A fitted model's guesses for known or invented materials

Within ML-r2SCAN + spin-orbit coupling, Fr₁₀TeH₁₆SeBr₈ [P2₁/m] is found to have a valence spin splitting of 0.00 meV. Within ML-r2SCAN, CaIrSi₃ [I4mm] is found to have an interband ε2 (1 eV) of 45.9. Within ML-r2SCAN, Ca₄Pt₃Fe [Pmm2] is found to have a colour CIELAB (L*) of 73.3. RhGe3P2 [P1] was studied in ML-r2SCAN, where its predicted gap slope with log volume equals -1.92 eV. Fe₃CoAs₄Pd₄S₁₂ [P3m1] was studied in ML-r2SCAN, where its interband ε2 (1 eV) equals 15.1. the LaTe(100)/Te₃SeO₈(001) interface was studied in ML-r2SCAN+rVV10 with HSE06 band edges (remark: this method failed a lab check), where its hole barrier equals 3.33 eV. Within ML-r2SCAN, Ag₅Sc₂Ga₅ [C2/m] is found to have an interband ε2 (0.75 eV) of 53. Within ML-r2SCAN with HSE06 band edges, a silicon dopant on a boron site (Si_B) in BAs [F-43m] (under the most favorable growth conditions for the defect) (remark: further charges may be stable) is found to have a formation energy with Fermi level at valence band top (charge +1) of 0.94 eV. Within ML-r2SCAN+rVV10 and r2SCAN, MgGa₂Te₃Se [P1] is found to have a hole polaron mass of 0.51 m_e. Within ML-r2SCAN, ReCr₂Si [F-43m] is found to have a lowest plasmon of 22.7 eV. Ga₂GeMnO₆ [R3] was studied in ML-r2SCAN+U, where its longitudinal sound speed equals 7.29 km/s. Within ML-r2SCAN, Sc₆La₂OC [Fm-3m] is found to have a states at Fermi level of 0.88 per eV per atom.